ML-r2SCAN+rVV10 with HSE06 band edges gives the Ca₄P₂O (001) (I4/mmm)/Na₂Se (111) (Fm3̄m) interface a hole barrier from Ca₄P₂O into Na₂Se of 1.40 eV.
ML-r2SCAN+rVV10 with HSE06 band edges predicts that the MoS₂ (0001) (R3m)/C (100) (Fd3̄m) interface has a hole barrier from MoS₂ into C of 0.90 eV.
ML-r2SCAN+rVV10 with HSE06 band edges predicts that the GaN (112̄0) (P6₃mc)/MgSb₂O₆ (100) (P4₂/mnm) interface has a hole barrier from GaN into MgSb₂O₆ of 1.57 eV.
ML-r2SCAN+rVV10 with HSE06 band edges predicts that I4/mmm Ca4Sb2O(001) on P-421m BaS3(001) has a hole barrier from Ca₄Sb₂O into BaS₃ of 2.02 eV.
ML-r2SCAN+rVV10 with HSE06 band edges gives the Bi₂Te₂S (0001) (R3̄m)/InGaSb₂ (001) (P4̄m2) [zincblende (100)] interface a hole barrier from Bi₂Te₂S into InGaSb₂ of -1.20 eV.
ML-r2SCAN+rVV10 with HSE06 band edges predicts that Fm-3m KCl(100) on I4/mcm RbN3(001) has a hole barrier from KCl into RbN₃ of -1.05 eV.
ML-r2SCAN+rVV10 with HSE06 band edges gives the Ba₂BiSbO₆ (011̄2) (R3̄)/MoO₃ (100) (Pnma) interface a hole barrier from Ba₂BiSbO₆ into MoO₃ of 2.69 eV.
ML-r2SCAN+rVV10 with HSE06 band edges gives the Sc₂Se₃ (001) (Fddd)/CaS (100) (Fm3̄m) interface a hole barrier from Sc₂Se₃ into CaS of 1.07 eV.
ML-r2SCAN+rVV10 with HSE06 band edges predicts that the CsPbCl₃ (100) (Pm3̄m)/CaF₂ (111) (Fm3̄m) interface has a hole barrier from CsPbCl₃ into CaF₂ of 4.56 eV.
ML-r2SCAN+rVV10 with HSE06 band edges gives the BaTiO₃ (110) (P4mm)/TeO₂ (100) (P4₁2₁2) interface a hole barrier from BaTiO₃ into TeO₂ of -0.28 eV.
ML-r2SCAN+rVV10 with HSE06 band edges predicts that the MgMoN₂ (101̄0) (P6₃/mmc)/MoSe₂ (0001) (P6₃/mmc) interface has a hole barrier from MgMoN₂ into MoSe₂ of 1.25 eV.
ML-r2SCAN+rVV10 with HSE06 band edges predicts that I-42d ZnSnSb2(100) on Fd-3m Ge(100) has a hole barrier from ZnSnSb₂ into Ge of -0.06 eV.